Surrogate-model predictions

estimated r2SCAN+rVV10 predicts that α-Pt$_{2}$Si(101) grown on rutile RuO$_{2}$(101) has a work of separation of 1.43 J/m².

estimated r2SCAN+rVV10 predicts that marcasite-type CuSe$_{2}$(001) grown on MoSi2-type TaNi$_{2}$(110) has a work of separation of 3.16 J/m².

estimated r2SCAN+rVV10 gives Mg(0001) deposited on Ta-terminated TaN(0001) (tungsten carbide type) (remark: this method has passed no lab check, and failed one on pairs that react) a work of separation of 2.94 J/m².

estimated r2SCAN+rVV10 predicts that R-3m NaErS2(10-14) on Cmc21 K2Se3(010) has a work of separation of 0.56 J/m².